A fitted model's guesses for materials that may not exist

Pb(111) on CdF2(110) (fluorite structure)
functional: ML-r2SCAN+rVV10
remark: this method failed a lab check
separation work: 0.71 J m-2

Ba3Si4Ge6O23 in #1
functional: ML-r²SCAN
remark: without LO-TO splitting
highest Γ-point phonon frequency: 1074 cm⁻¹

Al-Si-Y-O glass (cation ratio Al:Si:Y = 60:24:16)
functional: ML-HSE
remark: a learned potential made the glass
estimated band gap (tail states included): 5.50 eV

KTi9RuGa26O5 in I4mm
functional: ML-r²SCAN
G-modulus: 71 GPa